Estimates, from a fitted model

ML-estimated melting temperature [kelvin]:
Na2Sn(AsSe3)2 (P-3), 710
EuBi, 1500
In2Y (P6/mmm), 1500
Rb3TbCl6, 1100
Yb26Ru8In9, 1100
IrCu7 (Fm-3m), 1300
B4As3, 1700
SrRe2Ag2Ge2O13, 1100
Rb5FeF8, 950
MoFe2O5, 1400
SeWBr4, 520
CuVZr2S7, 1400
Tm3ScO6, 2600
In3MoO7 (Cmcm), 1600
Ta0.92Re0.08, 2900
V3Te, 1800
SiCu3, 1200
Ta21Te8, 2100
SrCdSiO4, 1800
PdTlAs, 840
Tl2PdCl6, 580
Li2Sm, 690
HgB2O3F2, 830
Pr3Sc5Rh2O15, 2200
KCl0.51Br0.49, 980
CaCu (Cmcm), 850
Ga3B (Pm-3n), 630
AlAu2, 1100
K2NaSbF6, 820
CaSb, 1500
Cs2MgSi5O12 (Ia-3d), 1500
LiY6NO12, 2000